Calculated results with some random noise added

Formula & Symmetry & Case & Method & Remark & Binding energy of the complex (isolated defects minus complex) for Fermi level at the host's own trapped hole's level [eV] \\
\hline
monoclinic HfO2 & P21/c & Si on Hf's site next to Ti on Hf's site & approximate HSE & the host may rearrange around Si_Hf–Ti_Hf(+2) & 0.04 \\